# Properties predicted by machine learning for real and hypothetical materials (not simulated directly)

Formula	Symmetry	Case	Theory	Remark	Ionization potential (IP) [eV]
MgKB2O5(10-2) surface	P-1, No. 2	-	ML-r2SCAN meta-GGA	-	5.26
Si2MoO6(110) surface	P4_2/mnm, No. 136	-	ML-r2SCAN+U	-	6.18
yttrium sulfide (YS2)	P2_1/c, No. 14	(100) facet	ML-r2SCAN+rVV10	-	5.95
KZr2N3	I4/mmm	(101) surface	ML-r2SCAN meta-GGA	-	3.08
SrBaI4	P212121	(101) surface	ML-r2SCAN+rVV10	-	6.34
Ba2Sr4Ge3O12(120) surface	P-1, No. 2	-	ML-r2SCAN+U	-	5.23
CrPO4(103) surface	I4_1md, No. 109	-	ML-r2SCAN+U	-	6.89
Pb4OSe3(111) surface	Pm-3m, No. 221	-	ML-r2SCAN+rVV10	-	4.31
CaPtGeO5	P-1	(110) surface	ML-r2SCAN meta-GGA	-	6.13
strontium terbium oxide (SrTb2O4)	Pnma, No. 62	(001) facet	ML-r2SCAN meta-GGA	4f levels left out	5.37
Ba3MgSi2O8(0001) surface	P-3m1, No. 164	-	ML-r2SCAN meta-GGA	-	4.71
Ca6AuO8	I4/mmm	(001) surface	ML-r2SCAN+U+rVV10	-	4.37
K2ZnTe2	P-4	(100) surface	ML-r2SCAN+rVV10	-	4.03
UHIBr	R3m	(10-14) surface	ML-r2SCAN+rVV10	-	3.80
AcGeSbO6	P312	(0001) surface	ML-r2SCAN meta-GGA	-	4.46
Ag2ZnGeTe2Se2(100) surface	C2, No. 5	-	ML-r2SCAN+rVV10	-	5.02